Machine-learning estimates, not calculations

{"compound": "β-Si3N4", "system": "first-neighbour pair formed by the C-on-Si substitution and substitutional C on the N site", "method": "surrogate HSE06", "remark": "shallow levels aren't counted", "CBM-referenced depth of ε(+3/+2) [eV]": 5.73}
{"compound": "TiO2", "space_group": "I41/amd", "system": "Hf interstitial [+2], anatase", "method": "ML-predicted r2SCAN", "hopping barrier for long-range diffusion [eV]": 1.58}